1. Ba0.5Sr0.5Zr0.5Sn0.5O3/Ba0.5Pb0.5Zr0.5Hf0.5O3, (001) orientation, at the in-plane lattice constant of Ba0.5Pb0.5Zr0.5Hf0.5O3: an ML model of a dielectric-dependent hybrid + SOC (remark: this method failed a lab check) VBO (Ba0.5Sr0.5Zr0.5Sn0.5O3 relative to Ba0.5Pb0.5Zr0.5Hf0.5O3) -0.91 eV
2. β-Al0.5In0.25Ga1.25O3/β-Al0.5In0.5GaO3 on β-Ga2O3(−201): an ML model of a dielectric-dependent hybrid + SOC (remark: this method failed a lab check) VBO (β-Al0.5In0.25Ga1.25O3 relative to β-Al0.5In0.5GaO3) -0.26 eV